Task: estimate the ML-r²SCAN+rVV10 result for a film of Fm-3m CsH(100) on F-43m ZnS(111)A, coincidence cell 2 (remark: this method failed a lab check).
Answer: W_sep 0.92 J m-2

Q: What does ML-DD-RSH-CAM give for Rb vacancy in Rb2ZrSi3O9 (R3) (remark: further charges may be stable)?
A: The (0/1-) acceptor level above the valence band is 2.52 eV.

Task: estimate the ML model of the study of a defect (r²SCAN+rVV10, against HSE06's band edges) result for the point defect B(i) in orthorhombic I1 Pr1 Te1 (Pmmn) (remark: further charges may be stable).
Answer: E_form (mid-gap Fermi level, growth conditions favoring the defect) 3.37 eV

Task: estimate the ML-r²SCAN+rVV10 with HSE06 band edges result for arsenene monolayer on a NiAl(110) electrode (remark: this method failed a lab check).
Answer: φBn 0.66 eV

Q: What does ML-r2SCAN give for a (210) slab of cubic Ag1 Mg3 Te4 (P-43m)?
A: The surface energy σ is 0.37 J m-2.

Q: What does ML-r²SCAN+rVV10 with HSE06 band edges give for the P3_121 GaAsO4(01-12)/Pnma SrZrO3(010) heterojunction?
A: The hole barrier from GaAsO4 into SrZrO3 is -1.50 eV.

Task: estimate the ML-r2SCAN result for RaFeAsO (P4/nmm).
Answer: plasma energy 1.18 eV

Task: estimate the ML-HSE06 result for amorphous Te24Sb18Se58 (remark: a learned potential made the glass).
Answer: estimated E_gap (excl. tail states) 1.42 eV

Task: estimate the ML-r²SCAN+rVV10 result for I-42d AgAlTe2(110) on P-4m2 InGaSb2(001) [zincblende (100)] (remark: this method failed a lab check).
Answer: W_sep 0.58 J m-2

Task: estimate the ML-r²SCAN+rVV10 result for orthorhombic Be1 Se4 Sn1 Sr1 (Ama2).
Answer: G 21.7 GPa

Q: What does ML-r2SCAN give for a single Co ↔ Hf site swap in orthorhombic Co7 Hf1 (Immm) (charge: 0)?
A: The defect formation energy E_form of a closely spaced antisite pair is 0.59 eV.

Task: estimate the ML-r2SCAN result for the (1-10) surface of Zn2Si5O12 (P1).
Answer: surface energy σ 1.05 J m-2